A fitted model's guesses for possibly hypothetical materials (not simulated directly).

orthorhombic Zn2Sn in Imm2, No. 44
functional: ML-DFT-r2SCAN
cohesive energy including spin-orbit coupling: 1.9 eV/atom

Ra2Cu3O5 in Cmmm, at 300 K
functional: ML-DFT-r2SCAN
mode-heat-capacity-weighted average anharmonic linewidth as a percentage of frequency: 3.0